Machine-learning estimates, not calculations

{"formula": "Tb(0001) [P6_3/mmc]/Sc3InN(110) [Pm-3m] interface", "xc": "estimated r2SCAN+rVV10", "W_sep [J/m^2]": 2.3}
{"formula": "Zr2Se(100) [Pnnm]/NiMnSb(111) [F-43m] interface", "xc": "estimated r2SCAN+rVV10", "W_sep [J/m^2]": 2.14}
{"formula": "YSi2(10-11) [P6/mmm]/PrOCl(001) [P4/nmm] interface", "xc": "estimated r2SCAN+rVV10", "remark": "this method failed a lab check: work of separation", "W_sep [J/m^2]": 0.3}
{"formula": "Fm-3m GeTe(100) on Fm-3m HfO2(111)", "xc": "estimated r2SCAN+rVV10", "W_sep [J/m^2]": 0.46}
{"formula": "SrF2(110) [Fm-3m]/B(11-20) [R-3m] interface", "xc": "estimated r2SCAN+rVV10", "W_sep [J/m^2]": 1.16}
{"formula": "ZrB2(11-20) [P6/mmm]/NiB(110) [Cmcm] interface", "xc": "estimated r2SCAN+rVV10", "W_sep [J/m^2]": 4.12}
{"formula": "Ta2N(10-10) [P-31m]/NbSi2(10-11) [P6_222] interface", "xc": "estimated r2SCAN+rVV10", "W_sep [J/m^2]": 3.89}
{"formula": "P4/mmm CoPt(001) on P-421c Pd4Se(001)", "xc": "estimated r2SCAN+rVV10", "W_sep [J/m^2]": 3.8}
{"formula": "WC(10-10) [P-6m2]/Pd(100) [Fm-3m] interface", "xc": "estimated r2SCAN+rVV10", "W_sep [J/m^2]": 4.29}
{"formula": "Cu15Si4(100) [I-43d]/K2UO4(001) [I4/mmm] interface", "xc": "estimated r2SCAN+rVV10", "remark": "this method failed a lab check: work of separation", "W_sep [J/m^2]": 0.89}
{"formula": "LaPd3(100) [Pm-3m]/KAuO2(010) [Pmmm] interface", "xc": "estimated r2SCAN+rVV10", "remark": "this method failed a lab check: work of separation", "W_sep [J/m^2]": 0.4}
{"formula": "TiN(100) [Fm-3m]/CaPtF6(11-20) [R-3] interface", "xc": "estimated r2SCAN+rVV10", "remark": "this method failed a lab check: work of separation", "W_sep [J/m^2]": 2.63}
{"formula": "YNi2(110) [Fd-3m]/CsF(110) [Fm-3m] interface", "xc": "estimated r2SCAN+rVV10", "remark": "this method failed a lab check: work of separation", "W_sep [J/m^2]": 1.09}
{"formula": "Cu3Al(021) [Pmmn]/ScGe(111) [Cmcm] interface", "xc": "estimated r2SCAN+rVV10", "W_sep [J/m^2]": 2.29}
{"formula": "Fd-3m LuIr2(111) on Im-3m Nb(110)", "xc": "estimated r2SCAN+rVV10", "W_sep [J/m^2]": 5.33}
{"formula": "Pm-3m Ti3InN(110) on I4/mmm Rb2HgO2(001)", "xc": "estimated r2SCAN+rVV10", "remark": "this method failed a lab check: work of separation", "W_sep [J/m^2]": 3.37}
{"formula": "Ti2AlC(0001) [P6_3/mmc]/LaGaO3(100) [Pnma] interface", "xc": "estimated r2SCAN+rVV10", "remark": "this method failed a lab check: work of separation", "W_sep [J/m^2]": 3.4}
{"formula": "Ca2Si(100) [Pnma]/Cr2O3(0001) [R-3c] interface", "xc": "estimated r2SCAN+rVV10", "W_sep [J/m^2]": 2.94}
{"formula": "Th(100) [Fm-3m]/Y2Ti2O7(100) [Fd-3m] interface", "xc": "estimated r2SCAN+rVV10", "remark": "this method failed a lab check: work of separation", "W_sep [J/m^2]": 1.95}
{"formula": "Fm-3m YSe(100) on I41md TaP(001)", "xc": "estimated r2SCAN+rVV10", "W_sep [J/m^2]": 2.33}
{"formula": "Cr(100) [Im-3m]/SmRh(100) [Pm-3m] interface", "xc": "estimated r2SCAN+rVV10", "W_sep [J/m^2]": 4}
{"formula": "MoO3(100) [Pnma]/CuInSe2(101) [I-42d] interface", "xc": "estimated r2SCAN+rVV10", "W_sep [J/m^2]": 0.27}
{"formula": "Pnma P2O5(100) on P-4m2 Ga2AsP(100) [zincblende (110)]", "xc": "estimated r2SCAN+rVV10", "W_sep [J/m^2]": 0.23}
{"formula": "I4/mmm ZrAl3(001) on Pnma TlAgTe(100)", "xc": "estimated r2SCAN+rVV10", "remark": "this method failed a lab check: work of separation", "W_sep [J/m^2]": 1.16}
{"formula": "BeTe(110) [F-43m]/Tb2O2Te(103) [I4/mmm] interface", "xc": "estimated r2SCAN+rVV10", "W_sep [J/m^2]": 0.7}
{"formula": "Pm-3m ZrRh3(111) on P6/mmm LaZn5(0001)", "xc": "estimated r2SCAN+rVV10", "W_sep [J/m^2]": 3.88}
{"formula": "TaB2(10-11) [P6/mmm]/Ni3N(0001) [P6_322] interface", "xc": "estimated r2SCAN+rVV10", "W_sep [J/m^2]": 4.24}
{"formula": "In(001) [I4/mmm]/Rb2SnCl6(100) [Fm-3m] interface", "xc": "estimated r2SCAN+rVV10", "remark": "this method failed a lab check: work of separation", "W_sep [J/m^2]": 0.19}
{"formula": "Si2N2O(100) [Cmc2_1]/LiCoO2(0001) [R-3m] interface", "xc": "estimated r2SCAN+rVV10", "W_sep [J/m^2]": 1.36}
{"formula": "HfGe2(010) [Cmcm]/FePd(101) [P4/mmm] interface", "xc": "estimated r2SCAN+rVV10", "W_sep [J/m^2]": 3.19}
{"formula": "Hf(10-11) [P6_3/mmc]/Er(0001) [P6_3/mmc] interface", "xc": "estimated r2SCAN+rVV10", "W_sep [J/m^2]": 2.96}
{"formula": "NiGe(011) [Pnma]/NbIr3(110) [Pm-3m] interface", "xc": "estimated r2SCAN+rVV10", "W_sep [J/m^2]": 3.76}